## Nb<sub>5</sub>ZnIn<sub>2</sub> (space group I4/mmm, tetragonal)
ML-r²SCAN results
formation energy per atom: -0.06 eV/atom

## LaAs<sub>3</sub>O<sub>9</sub> (space group P2<sub>1</sub>/m, monoclinic), T = 300 K
ML-r²SCAN results
monoisotopic lattice thermal conductivity: 2.22 W/(m K)

## Sr<sub>4</sub>Cu<sub>2</sub>O<sub>7</sub> (space group P2<sub>1</sub>/c, monoclinic), Cl substitutional on O (Cl<sub>O</sub>)
ML-HSE results
remark: further charges may be stable
(0/+) charge transition level above the VBM: 1.06 eV

## GeSe(100) (Pnma)/InGaAs<sub>2</sub>(100) (P-4m2) [zincblende (110)] heterostructure
ML-r2SCAN+rVV10 with HSE06 band edges results
valence band discontinuity ΔE<sub>v</sub> (positive if higher in GeSe): -0.08 eV